Q: What does ML-r2SCAN+rVV10 with HSE06 band edges give for FeSi (100) [P213] on top of Al5C3N (0001) [P63/mmc]?
A: The E_v(FeSi) - E_v(Al5C3N) is 0.66 eV.